Machine-learning estimates, not calculations

Calculations on migration of interstitial La in ZnTe (space group F-43m) (zinc-blende, charge +3) with ML-estimated HSE06 yield a rate-limiting migration barrier of 1.31 eV. With surrogate r2SCAN, we obtain for Pd migration by the interstitial mechanism in TiO2 (space group I41/amd) (anatase, charge 0) a hopping barrier for long-range diffusion of 0.77 eV. With ML-estimated r2SCAN, we obtain for Si on N moving with a neighbouring V_N in ZrN (rock-salt) a diffusion barrier of 4.18 eV. Calculations on Sr(i) in charge state +2 in HfO2 (polar orthorhombic) with estimated r2SCAN yield a migration enthalpy of 2.05 eV. With estimated HSE06, we obtain for Ta_i carrying total charge 0 in GaN (space group P63mc) (wurtzite) a migration energy of 1.6 eV. With ML-HSE06, we obtain for Ta in interstitial configuration with charge +3 in β-Si3N4 a long-range migration barrier of 1.02 eV. Calculations on N migration by the vacancy mechanism in CdTe (space group F-43m) (zinc-blende, on Te's site, paired with a vacancy of Te, charge -1) with surrogate HSE06 yield an energy barrier for diffusion (excluding formation) of 1.93 eV. With ML-estimated HSE, we obtain for vanadium diffusing interstitially in ordered zincblende SiGe (+1 charge state) a migration barrier of 1.06 eV. Calculations on the +1 state of La(i) in GaSb (space group F-43m) (zinc-blende) with estimated r2SCAN yield a migration enthalpy of 1.29 eV. Calculations on In(i) in the +3 charge state in CaF2 (fluorite-type) with ML-estimated HSE06 yield a hopping barrier for long-range diffusion of 2.28 eV. Calculations on Hf on the Cu site paired with a Cu vacancy in Cu (space group Fm-3m) (fcc) with surrogate r2SCAN yield a long-range migration barrier of 0.88 eV. Calculations on Cd in interstitial configuration [0] in α-quartz SiO2 with ML-HSE06 yield a migration barrier of 0.16 eV.